Surrogate-model predictions

technetium (0001) deposited on diplatinum silicide (100); ML-estimated r²SCAN+rVV10; work per unit area to separate the interface into two free surfaces: 4.1 J/m2
hexagonal yttrium disilicide (10-10) deposited on zinc silicon arsenide (100); ML-estimated r²SCAN+rVV10 (remark: this method failed a lab check: work of separation); work per unit area to separate the interface into two free surfaces: 1.5 J/m2
yttrium phosphide (100) deposited on NaHoS2 (10-14); ML-estimated r²SCAN+rVV10 (remark: this method failed a lab check: work of separation); work per unit area to separate the interface into two free surfaces: 1.3 J/m2
P4/mbm Ta3B2(100) on I4/mcm Hf2Ge(101); ML-estimated r²SCAN+rVV10; work per unit area to separate the interface into two free surfaces: 4.2 J/m2
titanium (0001) deposited on strontium hydride (011); ML-estimated r²SCAN+rVV10 (remark: this method failed a lab check: work of separation); work per unit area to separate the interface into two free surfaces: 2 J/m2
Ti2GaN (0001) deposited on SrSn (111); ML-estimated r²SCAN+rVV10; work per unit area to separate the interface into two free surfaces: 2.4 J/m2
titanium aluminide (001) deposited on molybdenum mononitride (10-11); ML-estimated r²SCAN+rVV10; work per unit area to separate the interface into two free surfaces: 5 J/m2
Pm-3m NdHg(111) on Fddd TiSi2(001); ML-estimated r²SCAN+rVV10; work per unit area to separate the interface into two free surfaces: 2.3 J/m2